Surrogate-model predictions

[surrogate r2SCAN+rVV10] FePt(101) on TaN(10-11) [P-6m2]: work of separation = 4.2 J/m²
[surrogate r2SCAN+rVV10] P4/nmm LaCuOS(102) on F-43m GaAs(100): work of separation = 1 J/m²
[surrogate r2SCAN+rVV10] BaS(100) on rhombohedral MoS2(0001): work of separation = 0.4 J/m²
[surrogate r2SCAN+rVV10] P63/mcm Hf5Ge3(10-10) on F-43m BP(110) (remark: this method failed a lab check: work of separation): work of separation = 3.8 J/m²
[surrogate r2SCAN+rVV10] I4/mcm W2B(001) on P63/mmc NiSb(10-11): work of separation = 4 J/m²
[surrogate r2SCAN+rVV10] Ca(111)/TiSi2(111) (C54 type) (remark: this method has passed no lab check, and failed one on pairs that react): work of separation = 2 J/m²
[surrogate r2SCAN+rVV10] NbIr(101) on Rb2ZnCl4(001) (remark: this method failed a lab check: work of separation): work of separation = 0.7 J/m²
[surrogate r2SCAN+rVV10] LaNi2(100) on Ta2GaC(0001): work of separation = 3.9 J/m²